Neural-network predictions for possibly hypothetical materials (not first-principles results)

crystal  space group  theory  remark  estimated VBM–CBM gap [eV]
BaCa₆Mg₅  Cmmm  ML-DFT-r2SCAN  -  0.00
BaLi₂SnS₄  P3₁21  ML-DFT-r2SCAN  -  2.85
Tb₂Mg₃TiGa₂O₁₁  Pc  ML-DFT-r2SCAN  4f levels left out  3.84
CaAuInAl  C2/m  ML-DFT-r2SCAN  -  0.00